Estimates, from a fitted model

For each compound: ML-estimated Debye temperature [K]; ML-estimated atomic volume [Å³]; ML-estimated formation enthalpy [eV per atom]; ML-estimated nanoindentation hardness [GPa]
Al1.01Co0.495Ru0.005Ni0.49 is 536, 11.96, -0.60, 6.0
Bi7C12La21Pt8 is 208, 24.2, -0.8, 3.4
HfNbScTiV is 233, 19.15, -0.06, 3.3
Pb0.525Sr0.475Sn0.56Ti0.44O3 is 400, 12.91, -2.5, 5.8
InKO2 is 415, 14.34, -1.9, 3.6
BaCo2Ga9 is 313, 17.83, -0.33, 4.4
RbRu2 is 168, 24.2, 0.41, 2.6
CuLuP2 (P4/nmm) is 303, 16.35, -0.9, 4.9
Al13Na7 is 404, 21.0, -0.03, 3.4
P2Ru4Zr is 388, 14.09, -0.74, 10
DyAgCu3.96Ni0.04 is 276, 15.04, -0.21, 5.5
Ba2Co4MgSn4 is 246, 22.5, -0.30, 4.1
Ba3TaGa3Ge0.2Si1.8O14 is 419, 14.20, -3.0, 7.6
B2InNa3O6 is 455, 11.29, -2.3, 4.2
Bi2Co is 199, 22.6, 0.08, 2.9
AlPV is 567, 14.46, -0.68, 6.3
C2NbPd is 464, 11.23, -0.20, 13
GeSb is 218, 26.3, -0.02, 1.0
CdCu2O4Ru2Se2 is 287, 13.71, -0.8, 4.7
RbBe is 145, 37.3, 0.24, 0.8
SmCr0.8835Ge3Mo0.0465 is 288, 18.14, -0.49, 5.2
Zr2O3 is 541, 12.23, -3.4, 12
LaOsSi is 248, 21.1, -0.67, 8
EuGe3Si5Y2 is 358, 19.43, -0.56, 5.2
Lu0.2Dy0.8SiIr is 315, 17.63, -1.1, 7.9
LuBaSrO4 is 340, 16.46, -3.3, 5.6
Pd3Sb is 213, 16.05, -0.48, 3.4
NiY2 is 229, 24.2, -0.31, 2.6
PrHfSb is 211, 26.2, -0.9, 4.0
B4Pb2Se13 is 163, 23.8, -0.25, 1.5
As20TeW4 is 304, 19.83, -0.09, 5.5
Al5Nd3O12 is 631, 11.36, -3.6, 15